# Properties predicted by machine learning for possibly hypothetical materials (not first-principles results)

ML-r2SCAN run on rhombohedral Ti2PtBN (R-3m) finished: shear modulus = 123 GPa
ML-r2SCAN run on largely disordered Al3Pt on amorphous ZrO2 (remark: a learned potential made the glass; this method failed a lab check) finished: effective work function = 3.6 eV